Na₃MnF₇ (space group Cm, monoclinic) by ML-r2SCAN+U → ΔEf -2.82 eV per atom